Estimates for ideal, clean interfaces

YRh₂(100) on an IrO₂(100) substrate | surrogate r2SCAN+rVV10 | work per unit area to separate the interface into two free surfaces: 4.56 J m-2